Machine-learning estimates for possibly hypothetical materials:

With ML-r²SCAN, we obtain for Pt2AuGa4 (space group C2/m, No. 12) an absorption cross section per unit volume of a small sphere in water from 400 to 700 nm of 19 μm²/μm³. Calculations on MgAg2Al10 (space group P-3m1) with ML-r²SCAN yield an absorption cross section per unit volume of a small sphere in water from 400 to 700 nm of 4.7 μm²/μm³. Calculations on Y5NiIn4 (space group P4/mmm, No. 123) with ML-r²SCAN yield an absorption cross section per unit volume of a small sphere in water from 400 to 700 nm of 15 μm²/μm³. With ML-r²SCAN, we obtain for SrLa2As2Rh6 (space group F-43m) an absorption cross section per unit volume of a small sphere in water from 400 to 700 nm of 17 μm²/μm³. Calculations on Au2Rh4Pd2Ge (space group I4/mmm, No. 139) with ML-r²SCAN yield an absorption cross section per unit volume of a small sphere in water from 400 to 700 nm of 15 μm²/μm³. With ML-r²SCAN, we obtain for Sc5Mg4Pt (space group P4/mmm, No. 123) an absorption cross section per unit volume of a small sphere in water from 400 to 700 nm of 25 μm²/μm³. With ML-r²SCAN, we obtain for V4CSe2As (space group Cm, No. 8) an absorption cross section per unit volume of a small sphere in water from 400 to 700 nm of 13 μm²/μm³. With ML-r²SCAN, we obtain for La2AgAs2PPt4 (space group I4/mmm, No. 139) an absorption cross section per unit volume of a small sphere in water from 400 to 700 nm of 15 μm²/μm³.